ML estimates for known or invented materials (not calculations)

When a neutral Sb vacancy in Cs6K3AlSb4 [P63/mmc] (Sb-rich) is calculated with ML-DFT (r2SCAN), the E_f is 3.09 eV. When a neutral Se vacancy in HgZn3Se4 [P-43m] (Se-rich) is calculated with ML-r2SCAN+rVV10, the E_f is 2.25 eV. When a neutral vacant O site in O5SrTi2 [Cmmm, no. 65] (O-rich) is calculated with ML-hybrid DFT (HSE06), the E_f is 4.51 eV. We ran ML-DFT (r2SCAN) on a neutral vacant Si site in Si2VW [Cmme, no. 67] (Si-rich) and found that its E_f is 1.64 eV.